Approximate values from a learned model for real and hypothetical materials (not first-principles results):

amorphous Sb16Ge5Te79 by ML-r2SCAN with HSE06's shift (remark: a learned potential made the glass; this method failed a lab check) → estimated Tauc gap energy ET 0.5 eV
a-Si0.69Zr0.21Y0.1O0.71N0.83 by ML-r2SCAN with HSE06's shift (remark: a learned potential made the glass; this method failed a lab check) → estimated Tauc gap energy ET 3.7 eV
a-(ZrO2)0.83(CaO)0.17 by ML-r2SCAN with HSE06's shift (remark: a learned potential made the glass; this method failed a lab check) → estimated Tauc gap energy ET 5.2 eV
a-(Bi2O3)0.481(SrO)0.43(SiO2)0.089 by ML-r2SCAN with HSE06's shift (remark: a learned potential made the glass; this method failed a lab check) → estimated Tauc gap energy ET 3.1 eV
amorphous Ti34Zr33Ta33 oxide by ML-r2SCAN with HSE06's shift (remark: a learned potential made the glass; this method failed a lab check) → estimated Tauc gap energy ET 4.3 eV
amorphous Si34Te41Se25 by ML-r2SCAN with HSE06's shift (remark: a learned potential made the glass; this method failed a lab check) → estimated Tauc gap energy ET 1.5 eV
amorphous W40Ge28Zn23In9 oxide by ML-r2SCAN with HSE06's shift (remark: a learned potential made the glass; this method failed a lab check) → estimated Tauc gap energy ET 4.3 eV
a-Zr0.47Al0.31Hf0.11Y0.11O1.28N0.34 by ML-r2SCAN with HSE06's shift (remark: a learned potential made the glass; this method failed a lab check) → estimated Tauc gap energy ET 3.9 eV